Estimates from a network trained on simulations for real and hypothetical materials (not calculations):

a two-layer Nb2PdS6 slab was studied in ML-r2SCAN+rVV10 (remark: this method failed a lab check), where its W_sep equals 0.350 J/m^2. a two-layer TaRhS4 slab was studied in ML-r2SCAN+rVV10 (remark: this method failed a lab check), where its W_sep equals 0.332 J/m^2. Within ML-r2SCAN+rVV10, a two-layer Ti2PTe2 slab (remark: this method failed a lab check) is found to have a W_sep of 0.371 J/m^2. a two-layer SrHI slab was studied in ML-r2SCAN+rVV10 (remark: this method failed a lab check), where its W_sep equals 0.251 J/m^2.